Surrogate-model predictions

At the estimated r2SCAN+rVV10 level, Fd$\bar{3}$m LaPt$_{2}$(111) grown on P$\bar{3}$m1 HfS$_{2}$(0001) (remark: this method failed a lab check: work of separation) shows an ideal work of separation of 1.5 J m⁻².